{"compound": "CaY2Au3", "space_group": "P4/mmm", "method": "ML-r2SCAN meta-GGA", "unscreened Drude plasma frequency ħω_p [eV]": 5.28}
{"compound": "FePt6Ni5", "space_group": "Cmmm", "method": "ML-r2SCAN meta-GGA", "unscreened Drude plasma frequency ħω_p [eV]": 6.06}
{"compound": "LiBaGe2", "space_group": "Pnma", "method": "ML-r2SCAN meta-GGA", "unscreened Drude plasma frequency ħω_p [eV]": 2.75}
{"compound": "Mn2AlGaFe2Ru2", "space_group": "Cm", "method": "ML-r2SCAN meta-GGA", "unscreened Drude plasma frequency ħω_p [eV]": 2.54}
{"compound": "Y2PdMn3", "space_group": "Pmm2", "method": "ML-r2SCAN meta-GGA", "unscreened Drude plasma frequency ħω_p [eV]": 2.45}
{"compound": "CaPtGeSi", "space_group": "Cmcm", "method": "ML-r2SCAN meta-GGA", "unscreened Drude plasma frequency ħω_p [eV]": 5.00}
{"compound": "SrYNi2Ge4", "space_group": "I4132", "method": "ML-r2SCAN meta-GGA", "unscreened Drude plasma frequency ħω_p [eV]": 3.86}
{"compound": "Sc8Al9V24Si4Rh3", "space_group": "P3", "method": "ML-r2SCAN meta-GGA", "unscreened Drude plasma frequency ħω_p [eV]": 1.66}